Output of a DFT surrogate.

We ran ML-HSE06 + spin-orbit coupling on In0.5Al0.5As0.5Sb0.5/In0.3125Al0.375Ga0.3125As0.6875Sb0.3125 on InP(001) (remark: this method failed a lab check) and found that its conduction band offset (In$_{0.3125}$Al$_{0.375}$Ga$_{0.3125}$As$_{0.6875}$Sb$_{0.3125}$ relative to In$_{0.5}$Al$_{0.5}$As$_{0.5}$Sb$_{0.5}$) is -0.23 eV.
When trigonal CaCd$_{2}$P$_{2}$ (0001) deposited on tetragonal TeO$_{2}$ (100) is calculated with ML-r2SCAN+rVV10 (remark: this method failed a lab check), the separation work is 0.62 J/m².
When HfSi$_{2}$/Cd$_{2}$SeTe (001) is calculated with ML-DFT (r2SCAN), the interfacial energy γ is -0.09 J/m².
When interstitial Pd in BaO$_{3}$Pd (space group #140) is calculated with ML-DD-RSH-CAM (remark: further charges may be stable), the transition level ε(0/+1) measured from the VBM is 2.20 eV.
When BiCu2VO6 (space group Pnma) is calculated with ML-DFT (r2SCAN), the predicted bandgap is 1.23 eV.
When monolayer BiOBr on Au(111) is calculated with ML-r2SCAN+rVV10 with HSE06 band edges (remark: this method failed a lab check), the Schottky barrier height for electrons is -0.08 eV.
We ran ML-DFT (r2SCAN) on the InSb$_{6}$Zn (210) surface (space group #200) and found that its E$_{surf}$ is 0.34 J/m².
We ran ML-r2SCAN+rVV10 on amorphous Si$_{0.71}$Mg$_{0.24}$Ca$_{0.05}$O$_{1.71}$ (remark: a learned potential made the glass) and found that its elastic modulus is 75 GPa.
We ran ML-r2SCAN+rVV10 on amorphous P$_{0.74}$La$_{0.2}$Nb$_{0.06}$O$_{2.3}$ (remark: a learned potential made the glass) and found that its formation energy E$_{f}$ is -2.68 eV/atom.
We ran ML-DFT (r2SCAN) on an amorphous SiO$_{2}$/HfO$_{2}$ gate stack with 75% Ce–25% Ge oxide dipole layer (remark: a learned potential made the glass; this method failed a lab check; the HfO2 is largely crystalline) and found that its threshold-voltage change (ΔV$_{TH}$) is -0.467 V.
When a neutral Au vacancy in Mg2AuZn4Si3 (space group P-4m2) (Au-rich) is calculated with ML-DFT (r2SCAN), the energy of formation is 0.88 eV.
We ran ML-r2SCAN+U and HSE06 on Li$_{2}$MoO$_{3}$ (space group #88) and found that its static dielectric constant κ is 15.1.
When the (10-11) surface of Ti3Cu4Ga2 (space group P-62m) is calculated with ML-RPBE, the energy of hydrogen adsorption with the revised Perdew–Burke–Ernzerhof (RPBE) functional is -0.73 eV.
When C5H4Cl2Br2Se (space group Pna21) is calculated with ML-r2SCAN+rVV10, the ΔE$_{f}$ is -0.08 eV/atom.
When the Cu$_{2}$PdTi (011) surface (space group #59) is calculated with ML-RPBE, the energy of nitrogen adsorption with the revised Perdew–Burke–Ernzerhof (RPBE) functional is -0.96 eV.
We ran ML-HSE06 + spin-orbit coupling on CdS0.0625Se0.9375/In0.25Ga0.75As0.5Sb0.5 on InAs(110) (remark: this method failed a lab check) and found that its conduction band offset (In$_{0.25}$Ga$_{0.75}$As$_{0.5}$Sb$_{0.5}$ relative to CdS$_{0.0625}$Se$_{0.9375}$) is 0.09 eV.
We ran ML-r2SCAN+rVV10 on amorphous N96Si4 oxide (remark: a learned potential made the glass) and found that its density (d) is 3.26 g cm⁻³.
We ran ML-r2SCAN+rVV10 with HSE06 band edges on Zr (0001) bonded to LiTaO$_{3}$ (10$\bar{1}$0) and found that its Schottky barrier height for electrons is 0.69 eV.
When amorphous Si$_{0.62}$Al$_{0.27}$Ca$_{0.11}$O$_{1.76}$ is calculated with ML-DFT (r2SCAN) (remark: a learned potential made the glass), the static k value is 5.60.
When C11H5AuCl2F5N (space group P-1) is calculated with ML-hybrid DFT (HSE06), the predicted bandgap is 3.14 eV.
When CuLi$_{3}$Mg$_{2}$O$_{8}$Si$_{2}$ (space group #29) is calculated with ML-r2SCAN+rVV10, the ΔE$_{f}$ is -2.64 eV/atom.
When Ca$_{7}$CuO$_{16}$Sr$_{8}$ (space group #1) is calculated with ML-r2SCANh (remark: without LO-TO splitting), the top zone-centre optical mode is 513 cm-1.
We ran ML-DFT (r2SCAN) on AuBaNiSn$_{2}$ (space group #129) and found that its intrinsic resistivity at 300 K is 26.0 μΩ-cm.
We ran ML-DFT (r2SCAN) on the CsGd$_{3}$I$_{13}$Na$_{3}$ (11$\bar{4}$) surface (space group #8) and found that its E$_{surf}$ is 0.09 J/m².